These calculated values have been blurred a little, so none is exact

approximate HSE06 gives the Mg_Al-Mg_Al complex in wurtzite AlN an energy of the -1/-2 transition above the valence band top of 1.29 eV.